Estimates for ideal, clean interfaces

rhombohedral CaCN2(01-12) covered by rhombohedral GeTe(11-20) was studied in surrogate r2SCAN+rVV10, where its work of separation equals 0.38 J/m².
Within surrogate r2SCAN+rVV10, cubic NaF(100) covered by α-CaF2(110) is found to have a work of separation of 0.55 J/m².
Within surrogate r2SCAN+rVV10, α-Ga(111) covered by face-centered cubic Rh(110) is found to have a work of separation of 4.48 J/m².
Within surrogate r2SCAN+rVV10, Ga(010) on OsB2(210) (ruthenium diboride structure) (remark: this method has passed no lab check, and failed one on pairs that react) is found to have a work of separation of 2.44 J/m².
hexagonal MoN(11-20) covered by cubic CoAl(110) was studied in surrogate r2SCAN+rVV10, where its work of separation equals 3.29 J/m².
CuAu(101) deposited on Al-terminated 211 MAX-structured Nb2AlC(0001) was studied in surrogate r2SCAN+rVV10 (remark: this method has passed no lab check, and failed one on pairs that react), where its work of separation equals 3.22 J/m².
trigonal Pr2O2S(0001) covered by tetragonal PdHg(101) was studied in surrogate r2SCAN+rVV10 (remark: this method failed a lab check: work of separation), where its work of separation equals 0.76 J/m².
Within surrogate r2SCAN+rVV10, tetragonal CdSiAs2(110) covered by hexagonal LiPd(10-10) (remark: this method failed a lab check: work of separation) is found to have a work of separation of 1.98 J/m².
cubic LaCd(100) covered by D03 LaMg3(100) was studied in surrogate r2SCAN+rVV10, where its work of separation equals 1.6 J/m².
Within surrogate r2SCAN+rVV10, cubic SrMg(111) covered by face-centered cubic Pt(110) is found to have a work of separation of 4.22 J/m².
tetragonal NiF2(110) covered by CaF2-type NiSi2(111) was studied in surrogate r2SCAN+rVV10 (remark: this method failed a lab check: work of separation), where its work of separation equals 0.74 J/m².
Within surrogate r2SCAN+rVV10, orthorhombic Nb5B6(010) covered by cubic ThN(100) is found to have a work of separation of 2.49 J/m².
Within surrogate r2SCAN+rVV10, L12-ordered CuAu3(100) covered by MgCu2-type ScNi2(111) is found to have a work of separation of 3.72 J/m².
hexagonal GaN(10-10) covered by orthorhombic ScGe(111) was studied in surrogate r2SCAN+rVV10 (remark: this method failed a lab check: work of separation), where its work of separation equals 1.81 J/m².
Pm-3m YbPd(110) on Cmmm Nb5B6(010) was studied in surrogate r2SCAN+rVV10, where its work of separation equals 2.8 J/m².
hexagonal ZnS(10-10) [4H polytype] covered by tetragonal ZrAl3(001) was studied in surrogate r2SCAN+rVV10 (remark: this method failed a lab check: work of separation), where its work of separation equals 1.26 J/m².
Within surrogate r2SCAN+rVV10, Cu3Au(111) on ZnTiO3(10−14) (ilmenite structure) (remark: this method failed a lab check: a work of adhesion's change between two substrates) is found to have a work of separation of 0.94 J/m².
Fm-3m SnF3(100) on I-42m Cu2CdSiTe4(001) was studied in surrogate r2SCAN+rVV10, where its work of separation equals 0.41 J/m².
Ni(111) deposited on Mg-terminated aluminium diboride-structured MgB2(0001) was studied in surrogate r2SCAN+rVV10 (remark: this method has passed no lab check, and failed one on pairs that react), where its work of separation equals 3.55 J/m².
layered LiNbO2(0001) covered by tetragonal CoSn2(101) was studied in surrogate r2SCAN+rVV10 (remark: this method failed a lab check: work of separation), where its work of separation equals 0.93 J/m².
Within surrogate r2SCAN+rVV10, cubic CdF2(111) covered by cubic Tl2PtCl6(111) is found to have a work of separation of 0.36 J/m².
Within surrogate r2SCAN+rVV10, hexagonal Zr(10-11) covered by tetragonal MnIr(110) is found to have a work of separation of 4.46 J/m².
trigonal BaMg2As2(0001) covered by orthorhombic CaTi2O4(010) was studied in surrogate r2SCAN+rVV10 (remark: this method failed a lab check: work of separation), where its work of separation equals 1.21 J/m².
Within surrogate r2SCAN+rVV10, P21 Te2O5(001) on Fm-3m PbF2(111) is found to have a work of separation of 0.56 J/m².
cubic HfB12(100) covered by α-Ti3AlC2(0001) was studied in surrogate r2SCAN+rVV10, where its work of separation equals 5.21 J/m².
Within surrogate r2SCAN+rVV10, trigonal Er2O2Se(0001) covered by tetragonal Sn(101) (remark: this method failed a lab check: work of separation) is found to have a work of separation of 0.73 J/m².
tetragonal Zr2Si(101) covered by B2 LiTl(111) was studied in surrogate r2SCAN+rVV10, where its work of separation equals 2.05 J/m².
P63/mmc Ti3Al(0001) on P63/mmc Tb(0001) was studied in surrogate r2SCAN+rVV10, where its work of separation equals 2.91 J/m².
R-3m CuAlO2(01-12) on F-43m AlP(110) was studied in surrogate r2SCAN+rVV10, where its work of separation equals 0.73 J/m².
Within surrogate r2SCAN+rVV10, Pnnm InS(100) on P4/nmm ThOSe(001) is found to have a work of separation of 0.44 J/m².
tetragonal Nb5Se4(100) covered by rhombohedral Pt2Te3(0001) was studied in surrogate r2SCAN+rVV10, where its work of separation equals 0.24 J/m².
Within surrogate r2SCAN+rVV10, orthorhombic Ge2ON2(100) covered by hexagonal BN(0001) is found to have a work of separation of 0.44 J/m².